Estimated by a model fitted to DFT

Crystal, Method, Remark, W_sep [J/m2]
Ibam Ti₆Ge₅ (011)/R3̄m La₂GeI₂ (0001), ML-predicted r2SCAN+rVV10, this method failed a lab check: work of separation, 0.61
Pnnm Zr2Se(100) on Pm-3m YZn(110), ML-predicted r2SCAN+rVV10, -, 1.85
P4/mmm FePt (001)/Fm3̄m LaMg₃ (100), ML-predicted r2SCAN+rVV10, -, 3.17
I4/mmm TiH₂ (101)/P6/mmm YB₂ (101̄1), ML-predicted r2SCAN+rVV10, -, 2.04
F4̄3m AlP (110)/R3̄m NaScO₂ (0001), ML-predicted r2SCAN+rVV10, -, 0.5
I4/mmm BaO₂ (001)/I4/m Ba₂CaWO₆ (110), ML-predicted r2SCAN+rVV10, -, 0.63
P6₃/mmc MoTe₂ (0001)/F4̄3m GaSb (100), ML-predicted r2SCAN+rVV10, -, 0.29
P6₃/mmc Hf (101̄1)/P6₃/mmc BaNiO₃ (101̄0), ML-predicted r2SCAN+rVV10, this method failed a lab check: work of separation, 5.65
F4̄3m LuNiSb (110)/Fm3̄m GeTe (110), ML-predicted r2SCAN+rVV10, -, 1.88
Pnma SrSnO3(010) on I-42d AgAlS2(101), ML-predicted r2SCAN+rVV10, -, 1.51
Pm3̄m ScPd₃ (110)/Fd3̄m CoAl₂O₄ (110), ML-predicted r2SCAN+rVV10, this method failed a lab check: work of separation, 2.41
P4/mmm NbIr (101)/R3̄m Sb (0001), ML-predicted r2SCAN+rVV10, -, 1.78
P6₃/mmc Nb₂AlC (101̄0)/R3̄m MgCN₂ (011̄2), ML-predicted r2SCAN+rVV10, this method failed a lab check: work of separation, 0.61
Im3̄m Ta (110)/Pm3̄m YbIn (100), ML-predicted r2SCAN+rVV10, -, 2.94
Tl (0001)/TaC (110) (rock salt type) stack, ML-predicted r2SCAN+rVV10, "this method has passed no lab check, and failed one on pairs that react", 1.93
CuPd (110)/TiO2-terminated BaTiO₃ (001) (cubic perovskite type) stack, ML-predicted r2SCAN+rVV10, this method failed a lab check: a work of adhesion's change between two substrates, 1.42
P6₃/mmc C (0001)/Cmcm SrSn (111), ML-predicted r2SCAN+rVV10, -, 0.32
P4/nmm CuMnAs (100)/P2₁/c Co₂Al₉ (101), ML-predicted r2SCAN+rVV10, -, 2.61
Pnma TiB (101)/P3̄m1 Mg₃Sb₂ (0001), ML-predicted r2SCAN+rVV10, this method failed a lab check: work of separation, 2.47
Im-3m Li(110) on P63/mmc Hf(10-10), ML-predicted r2SCAN+rVV10, -, 1.79
Im3̄m W (111)/I4/mmm KrF₂ (101), ML-predicted r2SCAN+rVV10, this method failed a lab check: work of separation, 5.42
P6₃mc CdS (101̄0)/I4/mmm CaO₂ (001), ML-predicted r2SCAN+rVV10, -, 0.4
P3̄m1 CaMg₂Bi₂ (0001)/Pnma SrSnO₃ (010), ML-predicted r2SCAN+rVV10, -, 2.05
Pm-3n W(110) on R-3m B6As(10-11), ML-predicted r2SCAN+rVV10, this method failed a lab check: work of separation, 3.61
F4̄3m ZnSe (100)/P6₃/mmc WSe₂ (0001), ML-predicted r2SCAN+rVV10, -, 0.33
Pm3̄m MgPd (100)/P3̄m1 PtTe₂ (0001), ML-predicted r2SCAN+rVV10, -, 1.57
Pm3̄m ZrIr₃ (100)/Fd3̄m ZrMo₂ (111), ML-predicted r2SCAN+rVV10, -, 6.21
Pnma ZrPtGe(100) on P4/mmm FeNi(001), ML-predicted r2SCAN+rVV10, -, 3.51
Cmce CoGe₂ (111)/P6₃/mmc Hf₂S (0001), ML-predicted r2SCAN+rVV10, -, 3.77
C2/m Ni₃Sn₄ (201̄)/I4/mmm Ca₄P₂O (101), ML-predicted r2SCAN+rVV10, this method failed a lab check: work of separation, 1.22
R3̄m CuRhO₂ (011̄2)/Fm3̄m PbS (100), ML-predicted r2SCAN+rVV10, -, 1.29
F4̄3m InP (111)B/P6₃mc PbI₂ (0001) [4H polytype], ML-predicted r2SCAN+rVV10, -, 0.16